Machine-learning estimates, not calculations

ML-r2SCAN+rVV10 run on Y(0001) on HfSi(111) (FeB structure) (remark: this method has passed no lab check, and failed one on pairs that react) finished: work of separation (WoS) = 2.72 J m⁻²